{"compound": "In0.5625Al0.4375As0.375P0.625/Si heterostructure, pseudomorphic on GaAs(001)", "method": "ML-HSE06+SOC", "remark": "this method failed a lab check", "CBO (Si relative to In0.5625Al0.4375As0.375P0.625) [eV]": -0.8}
{"compound": "InGaAs (68.75% In)/AlGaSb (93.75% Al) heterostructure, pseudomorphic on GaSb(001)", "method": "ML-HSE06+SOC", "remark": "this method failed a lab check", "CBO (Al0.9375Ga0.0625Sb relative to In0.6875Ga0.3125As) [eV]": 1.4}
{"compound": "GaAsP (6.25% P)/Al0.625Ga0.375As0.5625P0.4375 heterostructure, pseudomorphic on In0.1875Al0.8125P(001)", "method": "ML-HSE06+SOC", "remark": "this method failed a lab check", "CBO (Al0.625Ga0.375As0.5625P0.4375 relative to GaAs0.9375P0.0625) [eV]": -0.1}
{"compound": "GaAsP (75% P)/AlGaAs (87.5% Al) heterostructure, pseudomorphic on GaAs(110)", "method": "ML-HSE06+SOC", "remark": "this method failed a lab check", "CBO (Al0.875Ga0.125As relative to GaAs0.25P0.75) [eV]": 0.0}
{"compound": "SiGe (9.375% Ge)/Si0.21875Ge0.65625Sn0.125 heterostructure, pseudomorphic on Ge(001)", "method": "ML-HSE06+SOC", "remark": "this method failed a lab check", "CBO (Si0.21875Ge0.65625Sn0.125 relative to Si0.90625Ge0.09375) [eV]": 0.7}
{"compound": "AlAsP (31.25% P)/Zn0.9375Mg0.0625S0.125Se0.875 heterostructure, pseudomorphic on AlAs(001)", "method": "ML-HSE06+SOC", "remark": "this method failed a lab check", "CBO (Zn0.9375Mg0.0625S0.125Se0.875 relative to AlAs0.6875P0.3125) [eV]": 0.0}
{"compound": "In0.8125Ga0.1875As/Zn0.375Cd0.625Se on In0.25Al0.75As0.25Sb0.75(001)", "method": "ML-HSE06+SOC", "remark": "this method failed a lab check", "CBO (Zn0.375Cd0.625Se relative to In0.8125Ga0.1875As) [eV]": 0.5}
{"compound": "Ge/SiGe (93.75% Ge) heterostructure, pseudomorphic on Si0.0625Ge0.9375(001)", "method": "ML-HSE06+SOC", "remark": "this method failed a lab check", "CBO (Si0.0625Ge0.9375 relative to Ge) [eV]": 0.0}
{"compound": "AlGaAs (87.5% Al)/AlP heterostructure, pseudomorphic on InP(001)", "method": "ML-HSE06+SOC", "remark": "this method failed a lab check", "CBO (AlP relative to Al0.875Ga0.125As) [eV]": -0.4}
{"compound": "In0.6875Al0.25Ga0.0625As0.5625P0.4375/In0.625Al0.25Ga0.125As heterostructure, pseudomorphic on InP(001)", "method": "ML-HSE06+SOC", "remark": "this method failed a lab check", "CBO (In0.625Al0.25Ga0.125As relative to In0.6875Al0.25Ga0.0625As0.5625P0.4375) [eV]": -0.2}
{"compound": "InAsP (93.75% P)/ZnMgSe (43.75% Zn) heterostructure, pseudomorphic on InP(001)", "method": "ML-HSE06+SOC", "remark": "this method failed a lab check", "CBO (Zn0.4375Mg0.5625Se relative to InAs0.0625P0.9375) [eV]": 0.6}
{"compound": "AlAsSb (37.5% Sb)/In0.625Al0.25Ga0.125As0.8125P0.1875 heterostructure, pseudomorphic on In0.1875Al0.8125As(001)", "method": "ML-HSE06+SOC", "remark": "this method failed a lab check", "CBO (In0.625Al0.25Ga0.125As0.8125P0.1875 relative to AlAs0.625Sb0.375) [eV]": -0.4}
{"compound": "In0.0625Ga0.9375N/Al0.75Ga0.25N on InN(0001)", "method": "ML-HSE06+SOC", "remark": "this method failed a lab check", "CBO (Al0.75Ga0.25N relative to In0.0625Ga0.9375N) [eV]": 0.8}
{"compound": "SiGe (75% Ge)/SiSn (3.125% Sn) heterostructure, pseudomorphic on Si(001)", "method": "ML-HSE06+SOC", "remark": "this method failed a lab check", "CBO (Si0.96875Sn0.03125 relative to Si0.25Ge0.75) [eV]": -0.3}
{"compound": "In0.25Ga0.75As0.6875Sb0.3125/InAlAs (18.75% In) heterostructure, pseudomorphic on InP(001)", "method": "ML-HSE06+SOC", "remark": "this method failed a lab check", "CBO (In0.1875Al0.8125As relative to In0.25Ga0.75As0.6875Sb0.3125) [eV]": 0.5}
{"compound": "AlP/Al0.25Ga0.75As on AlP(001)", "method": "ML-HSE06+SOC", "remark": "this method failed a lab check", "CBO (Al0.25Ga0.75As relative to AlP) [eV]": 0.5}
{"compound": "Al0.1875Ga0.8125As/Zn0.5625Cd0.4375Se0.75Te0.25 on GaAs(001)", "method": "ML-HSE06+SOC", "remark": "this method failed a lab check", "CBO (Zn0.5625Cd0.4375Se0.75Te0.25 relative to Al0.1875Ga0.8125As) [eV]": -0.3}
{"compound": "InGaAs (87.5% In)/HgMgS (12.5% Hg) heterostructure, pseudomorphic on In0.375Al0.625As(001)", "method": "ML-HSE06+SOC", "remark": "this method failed a lab check", "CBO (Hg0.125Mg0.875S relative to In0.875Ga0.125As) [eV]": 0.8}
{"compound": "InAlN (6.25% In)/In0.0625Al0.8125Ga0.125N heterostructure, pseudomorphic on Mg0.1875Zn0.8125O(10−10)", "method": "ML-HSE06+SOC", "remark": "this method failed a lab check", "CBO (In0.0625Al0.8125Ga0.125N relative to In0.0625Al0.9375N) [eV]": -0.2}
{"compound": "GaN/MgZnO (37.5% Mg) heterostructure, pseudomorphic on GaN(0001)", "method": "ML-HSE06+SOC", "remark": "this method failed a lab check", "CBO (Mg0.375Zn0.625O relative to GaN) [eV]": 0.1}
{"compound": "AlGaSb (6.25% Al)/ZnCdTe (93.75% Zn) heterostructure, pseudomorphic on InP(001)", "method": "ML-HSE06+SOC", "remark": "this method failed a lab check", "CBO (Zn0.9375Cd0.0625Te relative to Al0.0625Ga0.9375Sb) [eV]": 0.4}
{"compound": "In0.5625Al0.4375As0.5P0.5/Al0.5Ga0.5As0.375Sb0.625 heterostructure, pseudomorphic on GaSb(001)", "method": "ML-HSE06+SOC", "remark": "this method failed a lab check", "CBO (Al0.5Ga0.5As0.375Sb0.625 relative to In0.5625Al0.4375As0.5P0.5) [eV]": 0.3}
{"compound": "Al0.1875Ga0.8125As0.5625Sb0.4375/AlGaAs (56.25% Al) heterostructure, pseudomorphic on Al0.5625Ga0.4375As(001)", "method": "ML-HSE06+SOC", "remark": "this method failed a lab check", "CBO (Al0.5625Ga0.4375As relative to Al0.1875Ga0.8125As0.5625Sb0.4375) [eV]": 0.1}
{"compound": "Si/SiGe (18.75% Ge) heterostructure, pseudomorphic on Si0.4375Ge0.5625(001)", "method": "ML-HSE06+SOC", "remark": "this method failed a lab check", "CBO (Si0.8125Ge0.1875 relative to Si) [eV]": 0.2}
{"compound": "InGaP (50% In)/HgZnS (37.5% Hg) heterostructure, pseudomorphic on GaAs(110)", "method": "ML-HSE06+SOC", "remark": "this method failed a lab check", "CBO (Hg0.375Zn0.625S relative to In0.5Ga0.5P) [eV]": -0.7}
{"compound": "In0.75Ga0.25As0.8125Sb0.1875/InAlAs (81.25% In) heterostructure, pseudomorphic on InAs0.9375P0.0625(001)", "method": "ML-HSE06+SOC", "remark": "this method failed a lab check", "CBO (In0.8125Al0.1875As relative to In0.75Ga0.25As0.8125Sb0.1875) [eV]": 0.2}
{"compound": "Al0.125Ga0.875P0.5Sb0.5/SiGe (34.375% Ge) heterostructure, pseudomorphic on Si0.25Ge0.75(001)", "method": "ML-HSE06+SOC", "remark": "this method failed a lab check", "CBO (Si0.65625Ge0.34375 relative to Al0.125Ga0.875P0.5Sb0.5) [eV]": -0.5}
{"compound": "ZnMgS (43.75% Zn)/InPSb (37.5% Sb) heterostructure, pseudomorphic on GaAs(110)", "method": "ML-HSE06+SOC", "remark": "this method failed a lab check", "CBO (InP0.625Sb0.375 relative to Zn0.4375Mg0.5625S) [eV]": -0.7}
{"compound": "AlAsP (31.25% P)/InAlP (18.75% In) heterostructure, pseudomorphic on GaAs(001)", "method": "ML-HSE06+SOC", "remark": "this method failed a lab check", "CBO (In0.1875Al0.8125P relative to AlAs0.6875P0.3125) [eV]": -0.1}
{"compound": "In0.125Ga0.875As0.25P0.75/In0.5Al0.3125Ga0.1875As0.8125P0.1875 heterostructure, pseudomorphic on GaAs(001)", "method": "ML-HSE06+SOC", "remark": "this method failed a lab check", "CBO (In0.5Al0.3125Ga0.1875As0.8125P0.1875 relative to In0.125Ga0.875As0.25P0.75) [eV]": -0.2}
{"compound": "SiGe (68.75% Ge)/SiGe (75% Ge) heterostructure, pseudomorphic on GaAs(110)", "method": "ML-HSE06+SOC", "remark": "this method failed a lab check", "CBO (Si0.25Ge0.75 relative to Si0.3125Ge0.6875) [eV]": 0.0}
{"compound": "In0.5625Al0.0625Ga0.375As/MgSSe (75% Se) heterostructure, pseudomorphic on InP(001)", "method": "ML-HSE06+SOC", "remark": "this method failed a lab check", "CBO (MgS0.25Se0.75 relative to In0.5625Al0.0625Ga0.375As) [eV]": 1.0}